# ML estimates for known or invented materials

Q: What does ML-r²SCAN+rVV10 give for C17H12Cl2Hf2O2Pb (space group P-1)?
A: The estimated hydrostatic deformation potential of the lowest direct gap (dE/d ln V) is 1.4 eV.

Task: estimate the ML-r²SCAN result for lead(II) fluoride (space group Cmce).
Answer: estimated hydrostatic deformation potential of the lowest direct gap (dE/d ln V) 0.2 eV

Task: estimate the ML-r²SCAN result for scandium oxyfluoride (space group P2₁/c).
Answer: estimated hydrostatic deformation potential of the lowest direct gap (dE/d ln V) -2.2 eV

Task: estimate the ML-r²SCAN result for O4 Th1 Ti1 (space group I4₁md).
Answer: estimated hydrostatic deformation potential of the lowest direct gap (dE/d ln V) -2.4 eV

Q: What does ML-r²SCAN give for Pb2OsO5 (space group P1)?
A: The estimated hydrostatic deformation potential of the lowest direct gap (dE/d ln V) is 1.1 eV.

Task: estimate the ML-r²SCAN+rVV10 result for C₆H₆AgIO₄ (space group Cmcm).
Answer: estimated hydrostatic deformation potential of the lowest direct gap (dE/d ln V) 1.1 eV

Task: estimate the ML-r²SCAN result for BeAlGeN3 (space group Cmc21).
Answer: estimated hydrostatic deformation potential of the lowest direct gap (dE/d ln V) -6.9 eV

Q: What does ML-r²SCAN+rVV10 give for Te12H20CuN12Tl2O18 (space group P-1)?
A: The estimated hydrostatic deformation potential of the lowest direct gap (dE/d ln V) is 1.1 eV.

Q: What does ML-r²SCAN give for Ag1 Bi1 O2 (space group C2/c)?
A: The estimated hydrostatic deformation potential of the lowest direct gap (dE/d ln V) is 2.0 eV.

Task: estimate the ML-r²SCAN result for Ge1 O6 Ru1 Si1 (space group P3̄1m).
Answer: estimated hydrostatic deformation potential of the lowest direct gap (dE/d ln V) -0.6 eV

Q: What does ML-r²SCAN give for calcium titanium oxide (space group C2/c)?
A: The estimated hydrostatic deformation potential of the lowest direct gap (dE/d ln V) is -1.7 eV.

Q: What does ML-r²SCAN give for Li1 S2 Tm1 (space group I4̄) (remark: 4f levels left out)?
A: The estimated hydrostatic deformation potential of the lowest direct gap (dE/d ln V) is 3.0 eV.

Q: What does ML-r²SCAN+U give for Fe1 O3 P1 (space group R3c)?
A: The estimated hydrostatic deformation potential of the lowest direct gap (dE/d ln V) is 0.6 eV.

Q: What does ML-r²SCAN+U give for O5 P1 Rh1 (space group P1̄)?
A: The estimated hydrostatic deformation potential of the lowest direct gap (dE/d ln V) is -0.4 eV.

Task: estimate the ML-r²SCAN+rVV10 result for O1 S1 Sn3 Te1 (space group P2₁/m).
Answer: estimated hydrostatic deformation potential of the lowest direct gap (dE/d ln V) 2.7 eV

Task: estimate the ML-r²SCAN result for LaY3Cu4Sn3GeSe12 (space group R3).
Answer: estimated hydrostatic deformation potential of the lowest direct gap (dE/d ln V) 1.3 eV

Q: What does ML-r²SCAN+U give for Cr1 Ge1 Mo1 O6 (space group P4̄2₁m)?
A: The estimated hydrostatic deformation potential of the lowest direct gap (dE/d ln V) is 0.0 eV.

Task: estimate the ML-r²SCAN+rVV10 result for Ag1 Ga1 S2 Se2 Zn2 (space group Cm).
Answer: estimated hydrostatic deformation potential of the lowest direct gap (dE/d ln V) -2.8 eV

Q: What does ML-r²SCAN+rVV10 give for Al1 Au1 Cd1 Te3 (space group Cm)?
A: The estimated hydrostatic deformation potential of the lowest direct gap (dE/d ln V) is -3.5 eV.

Q: What does ML-r²SCAN give for lutetium(III) hydroxide (space group P6₃/m)?
A: The estimated hydrostatic deformation potential of the lowest direct gap (dE/d ln V) is -2.2 eV.

Task: estimate the ML-r²SCAN+rVV10 result for Ba2 Ge1 Te3 (space group Immm).
Answer: estimated hydrostatic deformation potential of the lowest direct gap (dE/d ln V) 0.5 eV

Q: What does ML-r²SCAN+rVV10 give for In1 Li1 Mg2 Se4 (space group Cm)?
A: The estimated hydrostatic deformation potential of the lowest direct gap (dE/d ln V) is -2.6 eV.